Estimates for ideal, clean interfaces

compound; theory; remark; interfacial work of separation [J/m²]
cubic SnF₃ (100)/cubic TiPtGe (100); ML-predicted r2SCAN+rVV10; -; 1.13
P4/mbm V3B2(100) on C2/c Li3TaO4(001); ML-predicted r2SCAN+rVV10; this method failed a lab check: work of separation; 2.33
orthorhombic CaAg (001)/orthorhombic CsPbBr₃ (010); ML-predicted r2SCAN+rVV10; this method failed a lab check: work of separation; 1.37
tetragonal Nb₄O₅ (100)/orthorhombic MgTi₂O₅ (001); ML-predicted r2SCAN+rVV10; this method failed a lab check: work of separation; 2.56
P63/mmc Zr(10-10) on Pm-3m HoRh(110); ML-predicted r2SCAN+rVV10; -; 3.12
orthorhombic BaZnF₄ (110)/trigonal Te (101̄0); ML-predicted r2SCAN+rVV10; -; 0.27
AgMg (110)/tetragonal zirconia-structured ZrO₂ (001) stack; ML-predicted r2SCAN+rVV10; this method failed a lab check: a work of adhesion's change between two substrates; 1.05
tetragonal Ta₂Ni (211)/cubic Ca (111); ML-predicted r2SCAN+rVV10; -; 2.36
cubic Fe (100)/L12 ThRh₃ (100); ML-predicted r2SCAN+rVV10; -; 5.47
tetragonal Zr₅Te₄ (110)/β-Li₃Sb (110); ML-predicted r2SCAN+rVV10; this method failed a lab check: work of separation; 0.69
hexagonal MgB₂ (101̄1)/NaCl-type KI (110); ML-predicted r2SCAN+rVV10; this method failed a lab check: work of separation; 0.35
rhombohedral MoS₂ (0001)/hexagonal TlInS₂ (0001); ML-predicted r2SCAN+rVV10; -; 0.25
face-centered cubic Ac (110)/TiO₂ (112) (I4₁/amd); ML-predicted r2SCAN+rVV10; this method failed a lab check: work of separation; 1.63
Mg (0001)/ZrSi₂ (001) stack; ML-predicted r2SCAN+rVV10; this method has passed no lab check, and failed one on pairs that react; 1.89
hexagonal close-packed Os (0001)/tetragonal Ir₃Si (101); ML-predicted r2SCAN+rVV10; -; 5.57
trigonal Co₂AlSi₂ (0001)/cubic Fe (100); ML-predicted r2SCAN+rVV10; -; 3.82
cubic BaNbO₃ (100)/monoclinic TaSb₂ (201̄); ML-predicted r2SCAN+rVV10; -; 1.33
Cmc21 HfGeTe4(010) on Pm-3m Na3OCl(110); ML-predicted r2SCAN+rVV10; -; 0.35
hexagonal TiSe (101̄0)/orthorhombic NiSi (011); ML-predicted r2SCAN+rVV10; -; 1.5
L12-ordered CuAu₃ (100)/cubic PtSn₂ (111); ML-predicted r2SCAN+rVV10; -; 1.99
CsCl-type VTc (100)/orthorhombic PdGe (011); ML-predicted r2SCAN+rVV10; -; 3.4
rhombohedral Al₄C₃ (0001)/rhombohedral Bi₂Se₃ (0001); ML-predicted r2SCAN+rVV10; -; 0.41
I4/mmm HfH2(112) on I222 Ag2BaSnS4(001); ML-predicted r2SCAN+rVV10; this method failed a lab check: work of separation; 1.59
P63/mmc Ti3AlC2(0001) on Im-3m Fe(111); ML-predicted r2SCAN+rVV10; -; 4.18